Machine-learning estimates, not calculations

{"formula": "Fe3Al(111)/AlB2-type YSi2(11-20)", "xc": "ML-predicted r2SCAN+rVV10", "work of separation [J/m²]": 3.5}
{"formula": "TbAs(100)/CaMg2N2(0001)", "xc": "ML-predicted r2SCAN+rVV10", "remark": "this method failed a lab check: work of separation", "work of separation [J/m²]": 0.9}
{"formula": "PtGe2(010)/Ta2AlC(0001)", "xc": "ML-predicted r2SCAN+rVV10", "work of separation [J/m²]": 3.6}
{"formula": "Ta2B(101)/NbAs(103)", "xc": "ML-predicted r2SCAN+rVV10", "work of separation [J/m²]": 3.4}
{"formula": "Fm-3m Yb(111) on P63/mmc Ta2AlC(0001)", "xc": "ML-predicted r2SCAN+rVV10", "work of separation [J/m²]": 3}
{"formula": "Nb(100)/Ti3AlN(100)", "xc": "ML-predicted r2SCAN+rVV10", "work of separation [J/m²]": 3.6}
{"formula": "Ga(010)/Mg-terminated cubic perovskite-structured KMgF3(001)", "xc": "ML-predicted r2SCAN+rVV10", "remark": "this method failed a lab check: a work of adhesion's change between two substrates", "work of separation [J/m²]": 0.3}
{"formula": "PdCu3(110)/CoSn(0001)", "xc": "ML-predicted r2SCAN+rVV10", "work of separation [J/m²]": 3.1}
{"formula": "AgMg(110)/rutile-structured IrO2(101)", "xc": "ML-predicted r2SCAN+rVV10", "remark": "this method has passed no lab check, and failed one on pairs that react", "work of separation [J/m²]": 2.8}
{"formula": "Cu2ZnSiTe4(001)/Nb2Se9(001)", "xc": "ML-predicted r2SCAN+rVV10", "work of separation [J/m²]": 0.6}
{"formula": "Ru5Si3(100)/tetragonal ZrO2(001)", "xc": "ML-predicted r2SCAN+rVV10", "remark": "this method failed a lab check: work of separation", "work of separation [J/m²]": 1.6}
{"formula": "BeO(10-10)/BaZrN2(001)", "xc": "ML-predicted r2SCAN+rVV10", "work of separation [J/m²]": 1}
{"formula": "Sn(100)/N-terminated ε-Fe2N-structured Ta2N(−12−11)", "xc": "ML-predicted r2SCAN+rVV10", "remark": "this method has passed no lab check, and failed one on pairs that react", "work of separation [J/m²]": 1.8}
{"formula": "PdGe(111)/Ta4AlC3(0001)", "xc": "ML-predicted r2SCAN+rVV10", "work of separation [J/m²]": 3.9}
{"formula": "RuO2(100)/MoSi2(110)", "xc": "ML-predicted r2SCAN+rVV10", "work of separation [J/m²]": 2.8}
{"formula": "YRh2(111)/CaMg2Sb2(0001)", "xc": "ML-predicted r2SCAN+rVV10", "remark": "this method failed a lab check: work of separation", "work of separation [J/m²]": 2.2}